Machine-learning estimates for materials that may not exist.

Q: What does ML-r2SCAN give for Eu2NiSnGe2 (space group Cmmm)?
A: The plasma frequency is 2.6 eV.